Estimated by a model fitted to DFT

Within ML-r2SCAN+rVV10, a cubic Pb(100)/cubic PrB6(111) junction is found to have a work of separation of 0.83 J/m².
Within ML-r2SCAN+rVV10, an orthorhombic CaTi2O4(001)/rhombohedral BaSnF6(01-12) junction (remark: this method failed a lab check: work of separation) is found to have a work of separation of 2.21 J/m².